Compound, Space group, System, Method, Remark, Result
Cu3Au(111)/1L h-BN, -, -, ML-r²SCAN+rVV10, -, unrelaxed work of separation 0.4 J/m²
Ca3Mg8In3Ag4, F-43m, -, ML-DFT (r2SCAN), -, estimated band gap 0.0 eV
Sn-terminated orthorhombic perovskite-type CaSnO3(010) with a NiAl(110) overlayer, -, -, ML-r²SCAN+rVV10 with HSE06 band edges, -, electron barrier 1.1 eV
Eu3Ni2Hg9, P1, -, ML-DFT (r2SCAN), -, estimated band gap 0.0 eV
HfSi on InAlP2(001), -, -, ML-DFT (r2SCAN), -, interface energy 0.6 J/m²
In solute in Ag at 850 K, -, -, ML-DFT (r2SCAN), -, free energy of segregation to grain boundaries -0.1 eV
"amorphous S-Ge-Si (20 at.% Ge and 14 at.% Si, balance S)", -, -, an ML model of a learned potential, -, density 2.1 g/cm³
"amorphous Te-Ge-Sb (27 at.% Ge and 11 at.% Sb, balance Te)", -, -, ML-r²SCAN+rVV10, a learned potential made the glass, Young's modulus 23 GPa
amorphous Sc/B-doped Al2O3 (14 cation % Sc and 7 cation % B), -, -, ML-r²SCAN with HSE06's shift, a learned potential made the glass; this method failed a lab check, estimated Tauc gap 6.0 eV
Mg5Sb2Te2, C2/m, "neutral Te vacancy, Te-rich", ML-r²SCAN+rVV10, -, defect formation energy 3.6 eV
diamond(110)–AuGa2 interface, -, -, ML-r²SCAN with HSE06 band edges, this method failed a lab check, electron barrier 4.2 eV
Y6PtSe4S(001) surface, C2/m, -, ML-r²SCAN+rVV10, -, surface energy 1.1 J/m2
Ti5Al2C3(0001) on TaON(100), -, -, ML-r²SCAN+rVV10, this method failed a lab check, work of separation 3.8 J/m²
Lu2Zn8Te7O32, Cmcm, -, ML-DFT (r2SCAN), without LO-TO splitting, top optical phonon 807 cm-1
"amorphous SiAlYTiON (21 at.% Si, 12.1 at.% Al, 4.3 at.% Y, 1.6 at.% Ti, 44 at.% O and 17.1 at.% N)", -, -, ML-DFT (r2SCAN), a learned potential made the glass, estimated gap with tail states 2.8 eV
NiSi(001) on BaCl2(001), -, -, ML-r²SCAN+rVV10, this method failed a lab check, work of separation 0.6 J/m²
"amorphous Ti-P (28 at.% P, balance Ti)", -, -, ML-r²SCAN+rVV10, a learned potential made the glass, formation energy -0.8 eV/atom
NiGe2(102) surface, Pnnm, -, ML-DFT-PBEsol, -, work function 4.6 eV
hexagonal Co(10-11)/Zn2SnO4(010) [spinel (110)] interface, -, -, ML-r²SCAN+rVV10 with HSE06 band edges, this method failed a lab check, electron barrier 0.3 eV
NbZn, P4/mmm, -, ML-DFT (r2SCAN), -, plasma frequency 5.9 eV
AlSb/In0.0625Al0.1875Ga0.75As0.75Sb0.25 on InAs(110), -, -, ML-HSE06 + spin-orbit coupling, this method failed a lab check, electron barrier from the first layer into the second -1.0 eV
Fe8N21, Ama2, (110) surface, "ML-BEEF-vdW, on RPBE's structures", -, adsorption energy of S by BEEF-vdW -0.2 eV
BiNi2SbO6, R3, -, ML-hybrid DFT (HSE06), -, estimated band gap 3.6 eV
Ba2CrNbO6(10-11) surface, P63/mmc, from the bulk band edges, ML-hybrid DFT (HSE06), -, ionization energy 4.8 eV